Predictions of a model fitted to DFT for possibly hypothetical materials

Within ML-r²SCAN, ordered Al6.75Ga2.25Ni2Rh (Cmmm) is found to have a formation energy of -0.49 eV/atom.